Estimates, from a fitted model

# ML-estimated enthalpy of formation [eV/atom]; ML-estimated Debye temperature [kelvins]; ML-estimated atomic volume [Å³]; ML-estimated melting point [kelvins]; ML-estimated compression modulus [GPa]
BaCa4Sb3 (barium calcium antimonide) | -1.13, 228, 34.2, 1730, 36.0
Al0.1Ga1.9O3 | -2.32, 565, 10.43, 1885, 186
HfEr2 intermetallic | -0.07, 195, 27.9, 1797, 57
Ta2.5Ti5.5O0.02 (tantalum titanium oxide) (space group Im-3m) | -0.03, 200, 17.66, 1882, 122
HfSeS5 | -0.81, 197, 23.3, 913, 22.8
Ba12Be17O29 (barium beryllium oxide) | -3.09, 424, 13.52, 1937, 105
AgGe2 | 0.10, 245, 19.46, 707, 77
Au17Ge31 (gold germanide) | 0.00, 226, 19.22, 744, 95